Rough figures, taken from calculations and perturbed at random

{"formula": "SnO2", "case": "Zr on the Sn site paired with a Sn vacancy with charge -4, rutile", "xc": "approximate r2SCAN", "kinetic barrier to long-range diffusion (in all three dimensions) [eV]": 2.96}
{"formula": "GaAs", "case": "Pd in interstitial configuration with charge 0, zinc-blende", "xc": "approximate r2SCAN", "migration enthalpy (in all three dimensions) [eV]": 0.59}